LiI3O8 (Pnc2), Li vacancy by ML-r²SCAN with HSE06 band edges (remark: further charges may be stable) → charge-state transition level (0/-1) referenced to the VBM 0.84 eV
TiSn7O16 (Immm, No. 71), Nd replacing Sn by ML-r²SCAN with HSE06 band edges (remark: further charges may be stable; 4f levels left out) → charge-state transition level (0/-1) referenced to the VBM 0.69 eV
strontium hafnium sulfide (Pnma, No. 62), Al replacing Hf by ML-hybrid DFT (HSE06) (remark: further charges may be stable) → charge-state transition level (0/-1) referenced to the VBM 0.31 eV
zirconium nitride bromide (P4/nmm, No. 129), Zr self-interstitial by ML-DD-RSH-CAM (remark: further charges may be stable) → charge-state transition level (0/-1) referenced to the VBM 3.12 eV